Approximate values from a learned model for known or invented materials

glassy (SiO2)0.795(B2O3)0.139(Al2O3)0.042(Na2O)0.024
functional: ML-r²SCAN+rVV10
remark: a learned potential made the glass
bond length averaged over all bonds: 1.632 angstrom